Estimates for ideal, clean interfaces

the Be(0001)/InP(111)B interface was studied in ML-predicted r2SCAN+rVV10 (remark: this method failed a lab check: work of separation), where its work of separation equals 1.64 J/m2.